# Machine-learning estimates for real and hypothetical materials

Task: estimate the ML-r2SCAN result for LiAg(NO₃)₂ (C2/c, no. 15).
Answer: valence-band hole effective mass 9 m₀